Machine-learning estimates, not calculations

Ba2Bi2O5(10-1) [P21/c]/CaP(10-10) [P-62m] stack | estimated r²SCAN+rVV10 | separation work 1.2 J/m^2
Lu(10-11) [P63/mmc]/RuAl(111) [Pm-3m] stack | estimated r²SCAN+rVV10 | separation work 4.74 J/m^2
I41md NbAs(001) on Fm-3m Ba2MgWO6(100) | estimated r²SCAN+rVV10 (remark: this method failed a lab check: work of separation) | separation work 2.13 J/m^2
LaPt2(111) [Fd-3m]/CoPt(101) [P4/mmm] stack | estimated r²SCAN+rVV10 | separation work 3.4 J/m^2
Nb3B4(001) [Immm]/Cu3Ge(100) [Pmmn] stack | estimated r²SCAN+rVV10 | separation work 3.55 J/m^2
Na(110) deposited on β-gallia-structured Ga2O3(010) | estimated r²SCAN+rVV10 (remark: this method failed a lab check: a work of adhesion's change between two substrates) | ideal work of separation (W_sep) 1.93 J/m^2
R32 Ni3Se2(11-20) on P41212 SiO2(100) | estimated r²SCAN+rVV10 (remark: this method failed a lab check: work of separation) | separation work 2.2 J/m^2
PtSe2(0001) [P-3m1]/BP(111)A [F-43m] stack | estimated r²SCAN+rVV10 (remark: this method failed a lab check: work of separation) | separation work 0.87 J/m^2
YAg(100) [Pm-3m]/Y3TaO7(100) [C2221] stack | estimated r²SCAN+rVV10 (remark: this method failed a lab check: work of separation) | separation work 2.15 J/m^2
Ir4Si5(001) [P21/m]/Pt2Ge3(100) [Pnma] stack | estimated r²SCAN+rVV10 | separation work 3.51 J/m^2
Pt(110) [Fm-3m]/NaHoS2(0001) [R-3m] stack | estimated r²SCAN+rVV10 (remark: this method failed a lab check: work of separation) | separation work 1.28 J/m^2
MgB2(0001) [P6/mmm]/Ta2O5(100) [C2/c] stack | estimated r²SCAN+rVV10 (remark: this method failed a lab check: work of separation) | separation work 1.12 J/m^2
YSi2(101) [I41/amd]/Bi(0001) [R-3m] stack | estimated r²SCAN+rVV10 | separation work 0.75 J/m^2
PdGa(100) [P213]/ZrIr3(100) [Pm-3m] stack | estimated r²SCAN+rVV10 | separation work 3.79 J/m^2
Pmn21 WTe2(001) on P63/mmc Os(0001) | estimated r²SCAN+rVV10 | separation work 1.57 J/m^2
Mo3Ga(110) [Pm-3n]/Sr3SnO(110) [Pm-3m] stack | estimated r²SCAN+rVV10 | separation work 2.09 J/m^2
C2/m TaTe2(20-1) on Pmmn Ag3Sn(001) | estimated r²SCAN+rVV10 | separation work 0.72 J/m^2
Sn(100) on Ta3N5(110) (pseudobrookite structure) | estimated r²SCAN+rVV10 (remark: this method failed its lab check) | ideal work of separation (W_sep) 0.91 J/m^2
ScAlN2(010) [Pmc21] [wurtzite (10-10)]/SiO2(101) [P41212] stack | estimated r²SCAN+rVV10 | separation work 2.94 J/m^2
BeTe(110) [F-43m]/OsP2(101) [Pnnm] stack | estimated r²SCAN+rVV10 | separation work 1.08 J/m^2
Fe4N(100) [Pm-3m]/ZrS3(001) [P21/m] stack | estimated r²SCAN+rVV10 (remark: this method failed a lab check: work of separation) | separation work 3.02 J/m^2
BaMoO3(100) [Pm-3m]/MgAl2O4(100) [Fd-3m] stack | estimated r²SCAN+rVV10 (remark: this method failed a lab check: work of separation) | separation work 2.21 J/m^2
F-43m ZnSe(110) on P-3m1 CaI2(0001) | estimated r²SCAN+rVV10 | separation work 0.17 J/m^2
K3Bi(0001) [P63/mmc]/HfGeTe4(010) [Cmc21] stack | estimated r²SCAN+rVV10 | separation work 0.53 J/m^2
BaAg2(112) [Imma]/VB(010) [Cmcm] stack | estimated r²SCAN+rVV10 | separation work 2.26 J/m^2
AgMg(110) deposited on MgTiO3(10−14) | estimated r²SCAN+rVV10 (remark: this method failed a lab check: a work of adhesion's change between two substrates) | ideal work of separation (W_sep) 0.82 J/m^2
WN(0001) [P-6m2]/MgF2(100) [P42/mnm] stack | estimated r²SCAN+rVV10 (remark: this method failed a lab check: work of separation) | separation work 0.64 J/m^2
ThN(111) [Fm-3m]/CuMnAs(001) [P4/nmm] stack | estimated r²SCAN+rVV10 | separation work 3.15 J/m^2
MgAg(110) [Pm-3m]/ScAl3(100) [Pm-3m] stack | estimated r²SCAN+rVV10 | separation work 2 J/m^2
TiAl(001) [P4/mmm]/W(111) [Im-3m] stack | estimated r²SCAN+rVV10 | separation work 4.91 J/m^2
I-42m Cu2CdSnTe4(001) on P4/nmm WO3(001) | estimated r²SCAN+rVV10 | separation work 0.3 J/m^2
PdTe2(0001) [P-3m1]/HoHg(110) [Pm-3m] stack | estimated r²SCAN+rVV10 | separation work 1.92 J/m^2